Machine-learning estimates, not calculations

Compound, Symmetry, System, Theory, Remark, Result
alpha-quartz SiO2, P3221, P on O's site next to interstitial H, ML-HSE06, shallow levels aren't counted, (0/-2) level measured from the valence band maximum 6.99 eV
ZB InP, -, Te at a site normally held by P directly beside the V_P defect, surrogate HSE06, shallow levels aren't counted, ε(+2/0) referenced to the valence band edge 0.81 eV
monoclinic HfO2, -, scandium substituting for hafnium paired with substitutional silicon on the hafnium sublattice, estimated HSE06, shallow levels aren't counted, (-1/-2) level measured from the valence band maximum 4.89 eV
silicon, -, Br_Si-In_Si pair, ML-predicted HSE06, shallow levels aren't counted, thermodynamic charge transition level (+1/0) from the valence band 0.87 eV
monoclinic ZrO2, -, hafnium atom occupying a zirconium site next to indium replacing a zirconium atom, estimated HSE06, shallow levels aren't counted, thermodynamic +1/0 level above the valence band 0.41 eV
α-Al2O3, R-3c, Ca_Al-Sc_Al complex, ML-predicted HSE06, shallow levels aren't counted, transition level above valence band (0/-1) 1.14 eV
"Hf0.5Zr0.5O2 in hafnia's polar orthorhombic form, with Hf and Zr in alternate (001) planes", -, Al on Zr's site next to Ca on Zr's site, surrogate HSE06, shallow levels aren't counted, ε(0/-1) referenced to the valence band edge 1.06 eV
zircon (ZrSiO4), -, beryllium substituting for silicon paired with lithium in place of one zirconium atom, ML-estimated HSE06, shallow levels aren't counted, (-1/-2) level measured from the valence band maximum 1.81 eV